Output of a DFT surrogate (not first-principles results).

Formula	Space group	Case	Functional	Remark	Valence band maximum below the vacuum level [eV]
Ba3 Ca1 Co1 Pd3 S12 Sm4	Pnma	(101) surface, from the bulk band edges	ML-r2SCAN	4f levels left out	4.65
P$_{2}$H$_{26}$C$_{12}$N$_{2}$O$_{11}$	I$\bar{4}$c2	(310) surface, from the bulk band edges	ML-HSE06	-	7.23
Na8 O28 Se1 Te7	I4mm	(110) surface, from the bulk band edges	ML-r2SCAN	-	6.83
O6 Sb1 Sc1 Ti1	P4$_{2}$nm	(110) surface, from the bulk band edges	ML-HSE06	-	8.63
C$_{34}$H$_{20}$CaO$_{8}$	P$\bar{1}$	(110) surface, from the bulk band edges	ML-HSE06	-	6.19
Mg16Be3CdTe20	R-3m	(0001) surface, from the bulk band edges	ML-r2SCAN	-	5.43
zinc fluoride (ZnF$_{3}$)	C2/c	(111) surface, from the bulk band edges	ML-HSE06	-	10.67
AlS	P63/mmc	(10-12) surface, from the bulk band edges	ML-HSE06	-	6.17
K2 Mg1 Ni1 O7 Si2	P312	(11$\bar{2}$0) surface, from the bulk band edges	ML-r2SCAN+U+rVV10	-	6.20
SrLaNbVO6	Pc	(001) surface, from the bulk band edges	ML-r2SCAN+U	-	2.48
Ba2 Ge1 O4	Pnma	(101) surface, from the bulk band edges	ML-r2SCAN	-	5.24
ordered BaHf$_{0.125}$Zr$_{0.875}$O$_{3}$	Pm$\bar{3}$m	(110) surface, from the bulk band edges	ML-r2SCAN	-	6.19
cobalt nickel tungsten oxide (CoNi$_{2}$W$_{3}$O$_{12}$)	I4$_{1}$/amd	(001) surface, from the bulk band edges	ML-r2SCAN+U	-	7.50
C$_{9}$H$_{13}$NO$_{4}$	P2$_{1}$	(10$\bar{1}$) surface, from the bulk band edges	ML-r2SCAN	-	5.86
Gd3AcO6	R-3	(11-20) surface, from the bulk band edges	ML-HSE06	-	4.88
SrAg2V4O12	P4/nbm	(001) surface, from the bulk band edges	ML-HSE06	-	6.63